Please note that all values here are machine-learned estimates of the indicated method's results, not actual calculations or measurements. Some random noise has been added.

For the bulk-to-interface segregation energy of the Nb interstitial at the buried interface of Cu-covered Si(001) (remark: an idealized interface), ML-predicted DFT-r2SCAN yields -1.1 eV.
Density functional theory with ML-predicted DFT-r2SCAN puts the best-site segregation energy for an extra F atom between lattice sites at the junction of YIn3 and Ge(111) (remark: an idealized interface) at -2.4 eV.
Q: What is the ML-predicted DFT-r2SCAN best-site segregation energy for an interstitial Ti atom at the Si(111) face beneath a layer of Ga (remark: an idealized interface)? A: -1.9 eV.
For the segregation energy of the Lu3Si5/Ge(111) interface with the Pd_i defect (remark: an idealized interface), ML-predicted DFT-r2SCAN yields -2.7 eV.
Evaluating the bulk-to-interface segregation energy for N at a site normally held by Si at the Si(001) face beneath a layer of V2H (remark: an idealized interface) with ML-predicted DFT-r2SCAN gives about -2.9 eV.
The ML-predicted DFT-r2SCAN result for the best-site segregation energy of the H_i defect at the boundary between Si(001) and a film of Zr5Pb3 (relaxed from COD 1522609) (remark: an idealized interface) is about -1.51 eV.
